Output of a DFT surrogate for real and hypothetical materials.

Calculations on Bi24O32(LuO4)(LuO3) [R3] with ML-HSE06 yield a predicted band gap of 3.4 eV.
Calculations on Li4LaAg2As3 [Cm] with ML-HSE06 yield a predicted band gap of 0.8 eV.
With ML-HSE06, we obtain for CrPdRhO6 [P-4n2] a predicted band gap of 0.1 eV.
Calculations on Bi4MgTe7 [P-3m1] with ML-HSE06+D3 yield a predicted band gap of 0.8 eV.
Calculations on Y4AlSe3 [Pm-3m] with ML-HSE06 yield a predicted band gap of 0.0 eV.
Calculations on Hf2Rh2SnTe [P-4m2] with ML-HSE06 yield a predicted band gap of 1.2 eV.
With ML-HSE06, we obtain for Zn(BF4)2 [I-4m2] a predicted band gap of 9.1 eV.
Calculations on SrBr2·2H2O [Pbcn] with ML-HSE06 yield a predicted band gap of 5.8 eV.
With ML-HSE06, we obtain for YbAgF4 [I4/mcm] a predicted band gap of 3.7 eV.
With ML-HSE06, we obtain for Ba3Cu2Fe2O5S2 [I4/mmm] a predicted band gap of 2.2 eV.
With ML-DD-RSH-CAM with spin-orbit coupling, we obtain for ThCu2SbS2 [P43212] a predicted band gap of 1.0 eV.
With ML-HSE06, we obtain for MgHg2S3 [Imm2] a predicted band gap of 1.6 eV.
Calculations on Ba2MgTiO6 [Fm-3m] with ML-HSE06 yield a predicted band gap of 0.0 eV.
Calculations on Sc2GaRhO6 [P21/c] with ML-HSE06 yield a predicted band gap of 3.7 eV.
Calculations on B26H35C5N5O5 [R-3] with ML-HSE06 yield a predicted band gap of 5.5 eV.
With ML-HSE06, we obtain for Ga2SiO5 [P321] a predicted band gap of 5.4 eV.